## KTlIr₂F₁₀ (space group P2)
ML-r2SCAN meta-GGA results
hole mass: 14.9 mₑ

## Fr₈Ra₄Ca₃ZnF₂₄ (space group P1̄)
ML-r2SCAN+U results
hole mass: 14.2 mₑ

## AgSrF₆ (space group P312)
ML-r2SCAN meta-GGA results
hole mass: 12.0 mₑ

## C15H30O4 (space group P1)
ML-r2SCAN+rVV10 results
hole mass: 14.0 mₑ

## Cu₂Al₂TeS₃ (space group C2)
ML-HSE06 with spin-orbit coupling where it matters, averaged at 300 K, over all directions results
direction-averaged hole mass from HSE06: 0.96 mₑ

## Na₂HfGeSO₈ (space group R3̄)
ML-r2SCAN meta-GGA results
hole mass: 11.5 mₑ

## InCrCl₃ (space group P2₁/c)
ML-r2SCAN+U+rVV10 results
hole mass: 7.8 mₑ

## Ba₂AgBi (space group Fm3̄m)
ML-r2SCAN meta-GGA results
hole mass: 0.185 mₑ

## Y2Mn2MoW3O16 (space group P4mm)
ML-r2SCAN+U+rVV10 results
hole mass: 6.5 mₑ

## Cs₂KOsO₆ (space group P4̄2₁m)
ML-r2SCAN meta-GGA results
hole mass: 35 mₑ

## Li2Nd2Ta2O9 (space group P21/c)
ML-r2SCAN meta-GGA results
hole mass: 5.6 mₑ

## Cs₂SrTaO₄F (space group Cmcm)
ML-r2SCAN meta-GGA results
hole mass: 4.6 mₑ

## RbCaSO₃F₃ (space group P2₁/c)
ML-r2SCAN meta-GGA results
hole mass: 25.5 mₑ

## C₂₈H₃₄N₄O₄ (space group P1̄)
ML-r2SCAN+rVV10 results
hole mass: 10.1 mₑ

## Be₆BO₆N (space group R3m)
ML-r2SCAN meta-GGA results
hole mass: 1.91 mₑ

## SrTiF₅ (space group P2₁/c)
ML-r2SCAN+U results
hole mass: 31.7 mₑ